# Approximate values from a learned model for possibly hypothetical materials

InAlAs (87.5% In)–AlGaSb (75% Al) heterointerface, coherently strained to (001)-oriented GaSb / ML-HSE06 + spin-orbit coupling (remark: this method failed a lab check) / hole barrier from the first layer into the second: -0.33 eV
K5Rb5Cu10O24 in C2/m / ML-r²SCAN+U / estimated band gap: 1.14 eV
Au with Ir in solid solution (500 K) / ML-r²SCAN / free energy of segregation to grain boundaries: -0.06 eV
SnS2 in R-3m, substitutional O impurity at the S site / ML-r²SCAN+rVV10 with HSE06 band edges (remark: further charges may be stable) / transition level above valence band (+1/0): 0.07 eV
NiSi2(110)–monolayer h-BN interface / ML-r²SCAN+rVV10 / unrelaxed work of separation: 0.32 J/m²
Mn2HfAl in Fm-3m / ML-r²SCAN / plasma frequency: 4.25 eV
amorphous W70Ni17N13 / ML-r²SCAN (remark: a learned potential made the glass; the modulus is about 15% above a fully relaxed glass's) / Young's modulus: 219 GPa
Sn(100)–monolayer PtTe2 interface / ML-r²SCAN+rVV10 / unrelaxed work of separation: 0.53 J/m²
NbPaO5 in C2/c / ML-r²SCAN / hole mass: 1.57 m_e
YAs2 in Pnma / ML-r²SCAN / resistivity at 300 K: 65 μΩ cm
ZrSiSe–monolayer WS2 interface / ML-r²SCAN+rVV10 with HSE06 band edges (remark: this method failed a lab check) / electron barrier: 1.16 eV
HgPSe3 homobilayer / ML-r²SCAN+rVV10 (remark: this method failed a lab check) / work of separation: 0.272 J/m²
NiSi2(110)–monolayer GaSe interface / ML-r²SCAN+rVV10 with HSE06 band edges (remark: this method failed a lab check) / electron barrier: 1.31 eV
crystalline MgIrV2 on amorphous HfO2 / ML-r²SCAN (remark: a learned potential made the glass; this method failed a lab check) / effective work function: 3.81 eV
VN(100)–monolayer GaTe interface / ML-r²SCAN+rVV10 with HSE06 band edges (remark: this method failed a lab check) / electron barrier: 0.41 eV
BeSnO3 in R3m, interstitial Cu / an ML model of the study of a defect (r²SCAN, against HSE06's band edges) (remark: further charges may be stable) / defect's formation energy in mid-gap, under the growth that favours it: 1.61 eV
amorphous Al2O3–B2O3 (91 mol% Al2O3, 9 mol% B2O3) / ML-r²SCAN (remark: a learned potential made the glass) / static dielectric constant: 8.1
Bi17Mo3O34 in P1 / ML-r²SCAN+U, with HSE06's ε∞ / static dielectric constant: 30.7
InGaAs (56.25% In)–InAlAs (50% In) heterointerface, coherently strained to (001)-oriented GaAs / ML-HSE06 + spin-orbit coupling (remark: this method failed a lab check) / electron barrier from the first layer into the second: 0.54 eV
Zr2ReInAl4 in Amm2 / ML-r²SCAN / shear modulus: 71 GPa
KMg2ReN4 in Pmn2_1, substitutional Co impurity at the Mg site / ML-r²SCAN with HSE06 band edges (remark: further charges may be stable) / transition level above valence band (0/-1): 3.29 eV
Sc2VO4(NbO4) in I-4m2, (100) surface / ML-r²SCAN / surface energy: 0.65 J/m²
U3NbCo10Si7 in P-42m / ML-r²SCAN / shear modulus: 96 GPa
amorphous Sm0.8In0.2O1.5 on 4H-SiC / ML-r²SCAN with hybrid band edges (remark: a learned potential made the glass; this method failed a lab check; 4f levels left out) / electron barrier: -0.83 eV